Surrogate-model predictions

{"compound": "Hf0.5Zr0.5O2 in hafnia's polar orthorhombic form, with Hf and Zr in alternate (001) planes", "system": "substitutional Br on the O site next to one Y atom in place of a host Hf atom", "method": "ML-estimated HSE06", "complex binding energy for total charge +3 [eV]": 0.47}
{"compound": "rutile SnO2", "space_group": "P42/mnm", "system": "H_i defect and Si on the O sublattice side by side", "method": "surrogate HSE06", "binding energy (positive if they attract) (between neutral defects) [eV]": 1.48}
{"compound": "wurtzite GaN", "system": "N_Ga-O_N pair", "method": "estimated HSE06", "energy lowering upon pairing, N_Ga(-1) + O_N(+1) + e⁻ → N_Ga–O_N(-1) [eV]": 2.04}
{"compound": "quartz-type GeO2", "system": "complex of indium at a germanium site and substitutional magnesium on the germanium sublattice", "method": "estimated HSE06", "binding energy (Fermi level at mid-gap) [eV]": 0.65}
{"compound": "bixbyite In2O3", "system": "O interstitial directly beside one La atom in place of a host In atom", "method": "estimated HSE06", "binding energy (positive if they attract) (La_In(0) + O_i(0) → La_In–O_i(0)) [eV]": 0.51}
{"compound": "hexagonal BN", "system": "I substituting for N as a nearest neighbour of C occupying one B site", "method": "ML-predicted HSE06", "binding energy (positive if they attract) (Fermi level at mid-gap) [eV]": 1.07}
{"compound": "C", "space_group": "Fd-3m", "system": "complex of interstitial Mn and Pt substituting for C at nearest-neighbour separation", "method": "ML-HSE06", "association energy for Pt_C(-1) + Mn_i(+1) → Pt_C–Mn_i(0) [eV]": 4.31}
{"compound": "wurtzite ZnO", "system": "Hf on Zn's site next to Nb on Zn's site", "method": "estimated HSE06", "reaction energy gain for Hf_Zn(+2) + Nb_Zn(+2) → Hf_Zn–Nb_Zn(+4) [eV]": -1.64}
{"compound": "θ-Al2O3", "system": "first-neighbour pair formed by the Sn-on-Al substitution and Cl occupying one O site", "method": "estimated HSE06", "binding energy of the -2 complex [eV]": 0.89}
{"compound": "rock-salt MgO", "system": "Na-on-Mg substitution paired with Fe at a site normally held by Mg at nearest-neighbour distance", "method": "estimated HSE06", "neutral complex dissociation energy [eV]": 3.67}
{"compound": "zinc-blende GaP", "space_group": "F-43m", "system": "Se on P's site next to interstitial H", "method": "ML-predicted HSE06", "complex binding energy, Se_P(+1) + H_i(+1) → Se_P–H_i(+2) [eV]": -0.46}
{"compound": "4H-SiC", "system": "Cl at a C site paired with interstitial N", "method": "ML-HSE06", "binding energy (positive if they attract) (between neutral defects) [eV]": 2.24}
{"compound": "SiGe, ordered as zinc blende (the real alloy is random)", "system": "Pt_Ge substitution beside a C_Ge substitution", "method": "estimated HSE06", "fixed-charge binding energy (q = -2) [eV]": 0.17}
{"compound": "β-Ga2O3", "system": "B at a site normally held by Ga and one S atom in place of a host O atom side by side", "method": "estimated HSE06", "neutral binding energy [eV]": 0.69}
{"compound": "In0.5Ga0.5As, with In and Ga in alternate (001) planes (the real alloy is mostly random)", "system": "Zn atom occupying an In site paired with an extra, interstitial Na atom", "method": "estimated HSE06", "reaction energy gain for Zn_In(-1) + Na_i(+1) → Zn_In–Na_i(0) [eV]": 0.36}
{"compound": "silicon", "system": "Ag on the Si sublattice and one Li atom in an interstitial position side by side", "method": "ML-estimated HSE06", "pair binding energy at total charge -1 [eV]": 1.2}